Parameter used for ScNi₃B₀.₄₇Ru₀.₅₃ — ML-estimated Knoop hardness: 6.1 GPa

Parameter used for Ru₆Sn₅ — ML-estimated Knoop hardness: 4.87 GPa